Surrogate-model predictions

ML-predicted r2SCAN+rVV10 gives a Be(0001) coating on Li-ended LiAlO<sub>2</sub>(101) (remark: this method failed a lab check: a work of adhesion's change between two substrates) a separation work of 0.72 J/m2.
ML-predicted r2SCAN+rVV10 gives a Na(110) coating on Nb<sub>2</sub>O<sub>5</sub>(100) (remark: this method failed a lab check: a work of adhesion's change between two substrates) a separation work of 1.37 J/m2.
ML-predicted r2SCAN+rVV10 predicts that an orthorhombic FeP<sub>2</sub>(010)/rhombohedral MgPdF<sub>6</sub>(0001) junction has an ideal work of separation (W<sub>sep</sub>) of 3.06 J/m2.
ML-predicted r2SCAN+rVV10 gives a Zr(0001) coating on VSi<sub>2</sub>(11−21) (remark: this method has passed no lab check, and failed one on pairs that react) a separation work of 4.06 J/m2.
ML-predicted r2SCAN+rVV10 gives an orthorhombic BaI<sub>2</sub>(100)/monoclinic TiS<sub>3</sub>(101) junction an ideal work of separation (W<sub>sep</sub>) of 0.27 J/m2.
ML-predicted r2SCAN+rVV10 gives a rhombohedral Ti<sub>8</sub>C<sub>5</sub>(0001)/face-centered cubic Au(111) junction an ideal work of separation (W<sub>sep</sub>) of 4.17 J/m2.
ML-predicted r2SCAN+rVV10 gives a rhombohedral SrZrN<sub>2</sub>(10-14)/cubic spinel ZnAl<sub>2</sub>S<sub>4</sub>(110) junction an ideal work of separation (W<sub>sep</sub>) of 0.91 J/m2.
ML-predicted r2SCAN+rVV10 predicts that a monoclinic SrBi<sub>2</sub>O<sub>4</sub>(100)/hexagonal KSnAs(10-10) junction has an ideal work of separation (W<sub>sep</sub>) of 0.34 J/m2.
ML-predicted r2SCAN+rVV10 predicts that Pm-3m LaMg(100) on Cmcm Al2TiO5(010) (remark: this method failed a lab check: work of separation) has an ideal work of separation (W<sub>sep</sub>) of 1.62 J/m2.
ML-predicted r2SCAN+rVV10 gives a β-DyH<sub>2</sub>(111)/rhombohedral Ti<sub>5</sub>Al<sub>2</sub>C<sub>3</sub>(0001) junction an ideal work of separation (W<sub>sep</sub>) of 2.52 J/m2.
ML-predicted r2SCAN+rVV10 predicts that a tetragonal Pb<sub>2</sub>ZrTiO<sub>6</sub>(100) [perovskite (110)]/orthorhombic LaRhO<sub>3</sub>(100) junction has an ideal work of separation (W<sub>sep</sub>) of 3.34 J/m2.
ML-predicted r2SCAN+rVV10 gives a body-centered cubic K(100)/tetragonal Ba<sub>3</sub>SiO<sub>5</sub>(001) junction (remark: this method failed a lab check: work of separation) an ideal work of separation (W<sub>sep</sub>) of 0.82 J/m2.